Estimates, from a fitted model

# ML-estimated band gap [eV]; ML-estimated volume per atom [Å³]
P0.6As0.4 | 0.21 20.6
AgAlSnS4 [Imma] | 1.8 20.5
CoSb0.25As0.75S | 0.46 15.17
SrY2S4 | 3.0 24.1
Eu1 Na2 S4 Sn1 | 2.3 24.5
Br6 Pb4 S1 | 2.8 30.1
Mg3 O9 S2 | 8.3 11.67
Cs<sub>0.6</sub>Na<sub>1.4</sub>SnSb<sub>2</sub> | 0.60 35.9
Mn<sub>0.14</sub>Co<sub>0.86</sub>PS<sub>3</sub> | 1.8 19.57
Ba1 C1 Cs1 F1 O3 | 6.1 18.78
Bi1 Cl12 Rb4 Sb1 | 2.8 30.3
AgZn1.5Cd0.5GaSe4 | 1.8 24.1
In<sub>0.8</sub>Ga<sub>0.2</sub>N | 1.3 14.51
Li1 P1 S4 Sr1 | 3.8 22.8
C<sub>5</sub>H<sub>9</sub>Cl<sub>4</sub>Hg<sub>2</sub>InO<sub>2</sub> | 3.3 14.93
Na2Mn3Ga2SiS9 | 3.1 22.0
S6 Sm3 Tl1 | 2.0 24.3
Na4 Pb1 Se3 | 1.9 26.0
NaN<sub>0.7</sub>Li<sub>0.3</sub>O<sub>2</sub> | 3.6 12.15
Ca1 P2 Sr2 | 2.0 29.2
CaMg<sub>1.4</sub>Zn<sub>0.6</sub>N<sub>2</sub> [P-3m1, #164] | 2.8 13.05
Gd2 Mg1 Te4 [Pnma, #62] | 1.5 33.5
Au<sub>0.97</sub>FMn<sub>0.03</sub>SSr | 2.1 18.99
Ag3 Ga3 Se8 Sn1 | 1.7 25.1
CsP<sub>0.08</sub>As<sub>0.92</sub>O<sub>6</sub> | 4.1 18.42
In1.78Ga0.22HgSe4 | 1.4 27.7
Hf1 Si1 Te4 [Cmc2<sub>1</sub>, #36] | 0.8 29.4
Te<sub>0.95</sub>Br<sub>0.05</sub> [P3<sub>1</sub>21, #152] | 0.42 33.9
MoS<sub>0.05</sub>Se<sub>1.95</sub> | 1.5 20.0
Mo1 O6 Sr3 | 2.8 14.56
K1 N3 Si2 | 5.3 11.67
In0.7Ga1.3HgSe4 | 1.8 26.2